# A fitted model's guesses for known or invented materials

ML-r2SCAN+rVV10 predicts that YNiTe7Mo4 (space group P-1) has an interband ε2 (2 eV) of 12.9. ML-r2SCAN gives Sr2CuAg2Ge4Au (space group P4/nmm) an interband ε2 (2 eV) of 6.39. ML-r2SCAN predicts that Pr2AlV3Co5B6 (space group C2/m) has an interband ε2 (2 eV) of 23.3. ML-r2SCAN+rVV10 predicts that In6Bi2Pt (space group P4/nmm) has an interband ε2 (2 eV) of 23.9. ML-r2SCAN gives Sc3Mn2Ge4 (space group Pm) an interband ε2 (2 eV) of 19.1. ML-r2SCAN gives Mg2Zn6InGa2 (space group P-3m1) an interband ε2 (2 eV) of 28.2. ML-r2SCAN gives Sr6Y2AlCu9O22 (space group P4/nmm) an interband ε2 (2 eV) of 3.85. ML-r2SCAN predicts that LuRh4C4 (space group P42/nmc) has an interband ε2 (2 eV) of 20.5.